Approximate values from a learned model for known or invented materials

With ML-r²SCAN+U, we obtain for BaCuFeO3 in Ima2 (at 300 K) a ρc_v of 2.29 MJ/(m³ K). Calculations on Mg(HF<sub>2</sub>)F<sub>4</sub> in C2, #5 with ML-r²SCAN+rVV10 yield an estimated minimum vertical band gap in the presence of SOC of 2.21 eV. With ML-r²SCAN+U shifted to the HSE06 gap, we obtain for MnSc3(SO4)6 in R3 a refractive index for 589 nm light polarised normal to the c axis of 1.64. Calculations on Ni9Pt2Sb in Pbcn with ML-r2SCAN meta-GGA yield an elastic stiffness C11 of 302 GPa. Calculations on Zr<sub>2</sub>Pd<sub>3</sub>Ga<sub>4</sub> in Cmce, #64 with ML-r2SCAN meta-GGA yield an electrical resistivity times electron MFP of 19.4 ×10⁻¹⁶ Ω m². With ML-r²SCAN+rVV10 shifted to the HSE06 gap, we obtain for K<sub>3</sub>Mg<sub>2</sub>Cl<sub>8</sub> in P-1, #2 a real part of the complex refractive index at 589 nm of 1.63. Calculations on the W<sub>Zr</sub> defect in ZrSnF<sub>6</sub> in P2/c, #13 with ML-r²SCAN+rVV10 with HSE06 band edges (remark: further charges may be stable) yield a trap depth E<sub>c</sub> − E<sub>t</sub> (+/0) of 2.98 eV. With ML-r2SCAN meta-GGA, we obtain for CdTiN<sub>2</sub> in Pna2<sub>1</sub>, #33 a hole density-of-states effective mass of 3.05 m₀. With ML-r2SCAN meta-GGA, we obtain for VCr3Ni12 in P4/mmm an average imaginary part of the interband relative permittivity (800–2500 nm) of 53.2. With ML-r²SCAN with spin–orbit coupling, we obtain for Ba<sub>2</sub>TaN<sub>3</sub> in Cmcm, #63 a k-linear conduction-band spin-splitting coefficient of 0.0000 eV Å. Calculations on MgNiRhSb in P4/nmm, #129 with ML-r2SCAN meta-GGA yield a magnetic moment per atom of 0.004 μB per atom. With ML-r²SCAN+rVV10, we obtain for ZnInAlTe<sub>2</sub>O<sub>2</sub> in P1, #1 a speed of longitudinal sound waves of 4.01 km/s. Calculations on YAg2ScO4 in P2/m with ML-r²SCAN shifted to the HSE06 gap yield a birefringence at 589 nm of 0.104. Calculations on BiPO4 in P21/m (at 300 K) with ML-r2SCAN meta-GGA yield a four-phonon scattering as a percentage of all scattering of heat-carrying phonons of 12.4. Calculations on Y<sub>3</sub>Pd<sub>15</sub>Bi<sub>2</sub> in P4/mmm, #123 with ML-r2SCAN meta-GGA yield a largest principal plasma frequency of 3.13 eV. Calculations on a film of AuCu3-type TmIn<sub>3</sub>(100) on cubic ZnGa<sub>2</sub>O<sub>4</sub>(111) with ML-r²SCAN+rVV10 yield a shortest nearest-neighbour distance across the interface of 2.17 Å.